Surrogate-model predictions

Calculations on R-3m KErTe2(10-14) on Pmn21 Ag3PSe4(010) with surrogate r2SCAN+rVV10 yield an ideal work of separation of 0.4 J m⁻². With surrogate r2SCAN+rVV10, we obtain for Pm-3m AuZn(111) on Fd-3m YIr2(111) an ideal work of separation of 3.39 J m⁻². With surrogate r2SCAN+rVV10, we obtain for NaF(110) with a Pd(001) overlayer (remark: this method failed a lab check: a work of adhesion's change between two substrates) an ideal work of separation of 0.7 J m⁻². With surrogate r2SCAN+rVV10, we obtain for Im3̄m V(100)/I4̄ ZnGa₂S₄(100) (remark: this method failed a lab check: work of separation) an ideal work of separation of 2.31 J m⁻². With surrogate r2SCAN+rVV10, we obtain for R3̄m CdCN₂(011̄2)/I4̄2m Ag₂ZnSnS₄(001) an ideal work of separation of 0.52 J m⁻². With surrogate r2SCAN+rVV10, we obtain for Cmcm HfSi₂(021)/Im3̄m Mo(110) an ideal work of separation of 4.04 J m⁻². With surrogate r2SCAN+rVV10, we obtain for P-3m1 Ta2C(01-11) on P6/mmm YB2(11-20) an ideal work of separation of 3.46 J m⁻². Calculations on P6₂22 NbGe₂(101̄0)/P6/mmm YB₂(112̄0) with surrogate r2SCAN+rVV10 yield an ideal work of separation of 3.15 J m⁻². Calculations on Cmcm YGe₃(001)/I4/mmm Rb₂HgO₂(001) with surrogate r2SCAN+rVV10 (remark: this method failed a lab check: work of separation) yield an ideal work of separation of 0.32 J m⁻². Calculations on P4₂/mnm Bi₂MgO₆(110)/I4/mmm Na₂HgO₂(001) with surrogate r2SCAN+rVV10 yield an ideal work of separation of 0.94 J m⁻². Calculations on Im3̄m V(110)/Cmcm LaRh(001) with surrogate r2SCAN+rVV10 yield an ideal work of separation of 3.12 J m⁻². Calculations on P6̄2m SrAs(101̄0)/Fm3̄m GeTe(100) with surrogate r2SCAN+rVV10 yield an ideal work of separation of 1.06 J m⁻². With surrogate r2SCAN+rVV10, we obtain for P63/mmc TaS2(0001) on R-3m RbLaO2(0001) (remark: this method failed a lab check: work of separation) an ideal work of separation of 0.53 J m⁻². Calculations on I4₁/amd Mo₂N(001)/P4̄m2 CdZnTe₂(100) [zincblende (110)] with surrogate r2SCAN+rVV10 (remark: this method failed a lab check: work of separation) yield an ideal work of separation of 1.55 J m⁻². With surrogate r2SCAN+rVV10, we obtain for I4/m Ti₅Te₄(110)/P4/mmm TiAl(101) an ideal work of separation of 1.62 J m⁻². Calculations on P4/mbm Nb3Si2(100) on P42/mmc PtS(101) with surrogate r2SCAN+rVV10 (remark: this method failed a lab check: work of separation) yield an ideal work of separation of 3.57 J m⁻². Calculations on P6/mmm SrPd5(0001) on Pmmn CuTe(001) with surrogate r2SCAN+rVV10 yield an ideal work of separation of 1.58 J m⁻². Calculations on Pnnm FeSe₂(101)/Pm3̄m KZnF₃(100) with surrogate r2SCAN+rVV10 yield an ideal work of separation of 0.59 J m⁻². With surrogate r2SCAN+rVV10, we obtain for P63/mmc K3P(0001) on P4mm BaTiO3(100) an ideal work of separation of 0.81 J m⁻². Calculations on Im3̄m Li(100)/Cmcm YGe(111) with surrogate r2SCAN+rVV10 yield an ideal work of separation of 1.28 J m⁻². Calculations on Pmmn Cu₃Sn(100)/R3̄m Ba₂PCl(0001) with surrogate r2SCAN+rVV10 (remark: this method failed a lab check: work of separation) yield an ideal work of separation of 0.46 J m⁻². With surrogate r2SCAN+rVV10, we obtain for Pm3̄m NdCd(110)/Fm3̄m TiN(100) an ideal work of separation of 1.51 J m⁻². With surrogate r2SCAN+rVV10, we obtain for Immm V3B4(001) on Fm-3m Au(110) an ideal work of separation of 3.83 J m⁻². With surrogate r2SCAN+rVV10, we obtain for Fd3̄m YRh₂(111)/Fm3̄m Mg₂Si(110) (remark: this method failed a lab check: work of separation) an ideal work of separation of 2.43 J m⁻². With surrogate r2SCAN+rVV10, we obtain for I4/mmm Sr₄As₂O(001)/P2/c InTaO₄(111̄) an ideal work of separation of 0.99 J m⁻². With surrogate r2SCAN+rVV10, we obtain for Cmcm HfSi₂(010)/R3̄c Ga₂O₃(011̄2) (remark: this method failed a lab check: work of separation) an ideal work of separation of 2.71 J m⁻². With surrogate r2SCAN+rVV10, we obtain for P4/mmm TiAl(101)/Pnma GdScO₃(110) (remark: this method failed a lab check: work of separation) an ideal work of separation of 2 J m⁻². Calculations on F4̄3m GaAs(110)/R3̄m RbLuS₂(101̄4) with surrogate r2SCAN+rVV10 yield an ideal work of separation of 0.47 J m⁻². With surrogate r2SCAN+rVV10, we obtain for LaScO₃(100) with a CuZn(110) overlayer (remark: this method failed a lab check: a work of adhesion's change between two substrates) an ideal work of separation of 1.06 J m⁻². Calculations on P6₃/mmc Sr(101̄1)/P4mm BaTiO₃(100) with surrogate r2SCAN+rVV10 (remark: this method failed a lab check: work of separation) yield an ideal work of separation of 2.51 J m⁻². Calculations on P6₃/mmc Be(0001)/P6/mmm YCo₅(0001) with surrogate r2SCAN+rVV10 yield an ideal work of separation of 4.24 J m⁻². Calculations on P4₂/mnm SnO₂(110)/I4/mmm Ca₄Bi₂O(001) with surrogate r2SCAN+rVV10 yield an ideal work of separation of 1.27 J m⁻².